Learned estimates of DFT results for real and hypothetical materials (not simulated directly)

With ML-r²SCAN, we obtain for ScCaH5 [C2/c] an estimated band-gap energy of 1.6 eV.

Calculations on Au7Sn28Ni7Al2Ti3 [P4/mmm] with ML-r²SCAN yield an estimated band-gap energy of 0.0 eV.

Calculations on Sn4Rh3 [R-3m] with ML-r²SCAN yield an estimated band-gap energy of 0.0 eV.

Calculations on Nb4Au4Ag [I4/m] with ML-r²SCAN yield an estimated band-gap energy of 0.0 eV.

Calculations on BeAs [I4/mmm] with ML-r²SCAN yield an estimated band-gap energy of 0.0 eV.

With ML-vdW-DF-cx, we obtain for NaZnAlS3 [Cc] an estimated band-gap energy of 2.9 eV.

With ML-r²SCAN, we obtain for V6CrSn [Pm-3] an estimated band-gap energy of 0.0 eV.

With ML-r2SCAN+U, we obtain for CrNa2P2O7 [P2_1] an estimated band-gap energy of 2.5 eV.